ML-r²SCAN gives the (102) surface of CdFe2O2 (space group I4/mmm) a surface energy of 0.74 J/m².
ML-r²SCAN predicts that Ba<sub>7</sub>CdHgH<sub>12</sub>I<sub>6</sub> (space group P6<sub>3</sub>, hexagonal) has a hole mass of 2.45 m_e.
an ML model of the study of a defect (r²SCAN, against HSE06's band edges, with one trapped carrier's self-interaction removed) gives an interstitial F atom (F_i) in LuSb3O9 (space group #11) (remark: further charges may be stable) a defect's formation energy in mid-gap, under the growth that favours it of 2.95 eV.
ML-r²SCAN predicts that HgZnS2 (space group R3m) has an energy of formation of -0.56 eV per atom.
ML-r²SCAN gives Cs<sub>2</sub>TaTlGa<sub>2</sub>As<sub>2</sub>O<sub>12</sub> (space group P2<sub>1</sub>/m, monoclinic) a shear modulus of 21.6 GPa.
ML-r²SCAN+rVV10 predicts that a neutral tellurium monovacancy (V<sub>Te</sub>) in K<sub>4</sub>ZnCdTe<sub>2</sub> (space group R-3m, rhombohedral) (at the Te-rich extreme) has a defect formation energy of 3.86 eV.
ML-r²SCAN predicts that HfZrBeGe<sub>3</sub>Se (space group P4/nmm, tetragonal) has an energy of formation of -0.72 eV per atom.
ML-r²SCAN gives the Zr<sub>2</sub>InMo<sub>2</sub>As<sub>3</sub>O<sub>19</sub> (102) surface (space group P2<sub>1</sub>/c, monoclinic) (from the bulk band edges) an ionization potential of 8.38 eV.
ML-r²SCAN+rVV10 with HSE06 band edges gives NaBr(100) [Fm-3m] with a ZnF<sub>2</sub>(100) [P4<sub>2</sub>/mnm] overlayer a valence offset (film less substrate) of -2.45 eV.
ML-r²SCAN+rVV10 gives the MoSe<sub>2</sub>(0001) [P6<sub>3</sub>/mmc]/Bi<sub>2</sub>SiO<sub>5</sub>(110) [Cmc2<sub>1</sub>] interface, coincidence cell 2 (remark: this method failed a lab check) a work of separation of 0.29 J/m².
ML-r²SCAN gives crystalline Ta<sub>3</sub>PtN<sub>4</sub> on a HfO<sub>2</sub> substrate, with 7 O/nm² at the interface (remark: a learned potential made the glass) a unrelaxed work of separation of 4.22 J/m².
ML-HSE06 with spin-orbit coupling where it matters, over all directions gives Cr<sub>5</sub>IrSn<sub>3</sub>O<sub>15</sub> (space group P-1, triclinic) a mean electron mass of 3.5 electron masses.
ML-r²SCAN with HSE06 band edges predicts that a substitutional cobalt impurity at the germanium site (Co<sub>Ge</sub>) in barium digermanate (space group Cmce, orthorhombic) (growth conditions giving the lowest defect formation energy) (remark: further charges may be stable) has a formation energy with Fermi level in mid gap of 0.77 eV.
ML-r²SCAN predicts that ScRh2H (space group Immm) has a bulk modulus of 180 GPa.
ML-r²SCAN gives Y5FeMo10W2S12 (space group I4mm) an energy of formation of -1.06 eV per atom.
ML-r²SCAN+rVV10 predicts that TiSnGe2Se6 (space group #146) (remark: without LO-TO splitting) has a top optical phonon of 301 cm⁻¹.
ML-r²SCAN+rVV10 predicts that Sr<sub>3</sub>BiI<sub>3</sub> (space group Pm-3m, cubic) has an energy of formation of -1.68 eV per atom.
ML-r²SCAN with HSE06 band edges gives LaCu2 on 3C-SiC(001) (remark: this method failed a lab check) an electron barrier of 0.50 eV.
ML-r²SCAN gives amorphous Ti43Si38Ta19 (remark: a learned potential made the glass) a density of 6.93 g/cm³.
ML-HSE06 on a learned potential's paths gives calcium interstitial migration in Ca<sub>4</sub>ZrTi<sub>3</sub>O<sub>12</sub> (space group I4mm, tetragonal) (ion charge: 2, path: the easiest) a migration barrier of 0.55 eV.
ML-r²SCAN+U gives strontium chromate (space group Cmcm, orthorhombic) a hole mass of 3.7 m_e.
ML-r²SCAN predicts that CaLa<sub>15</sub>Y<sub>4</sub> (space group P4/mmm, tetragonal) has a predicted band gap of 0.00 eV.
ML-r²SCAN gives SrSc<sub>5</sub>GaGe<sub>5</sub> (space group Amm2, orthorhombic) a resistivity at 300 K of 59 μΩ cm.
ML-r²SCAN predicts that amorphous SiO2/HfO2 with an oxide layer of 50% Mo and 50% Y (remark: a learned potential made the glass; this method failed a lab check; the HfO2 is largely crystalline) has a threshold shift of -0.257 V.
ML-r²SCAN with HSE06 band edges predicts that a sulfur monovacancy (V<sub>S</sub>) in Ca<sub>2</sub>HfS<sub>4</sub> (space group P3<sub>2</sub>, trigonal) (growth conditions giving the lowest defect formation energy) (remark: further charges may be stable) has a formation energy with Fermi level in mid gap of 0.64 eV.
ML-r²SCAN+rVV10 predicts that the Cd<sub>3</sub>PON<sub>3</sub> (230) surface (space group Pmn2<sub>1</sub>, orthorhombic) has a surface energy of 1.23 J/m².
ML-r²SCAN gives bismuth in copper at 750 K a free energy of segregation to grain boundaries of -1.02 eV.
ML-r²SCAN+rVV10 gives Ca<sub>4</sub>Ta<sub>7</sub>NbF<sub>48</sub> (space group P2<sub>1</sub>, monoclinic) a shear modulus of 12.8 GPa.
ML-r²SCAN gives Pt<sub>3</sub>Sn on an Al<sub>2</sub>O<sub>3</sub> substrate (remark: a learned potential made the glass; this method failed a lab check) an effective work function of 4.98 eV.
ML-r²SCAN+D3 gives a-Ge–Sb–Te–Se (9 at.% Ge, 38 at.% Sb, 28 at.% Te and 25 at.% Se) (remark: a learned potential made the glass) a predicted gap without tail states of 1.13 eV.
ML-r²SCAN+rVV10 with HSE06 band edges predicts that Co(0001) on top of KCl(110) has an electron barrier of 2.51 eV.
ML-r²SCAN predicts that a neutral N vacancy in La3Si6N11 (space group P4bm) (N-rich) has a defect formation energy of 4.63 eV.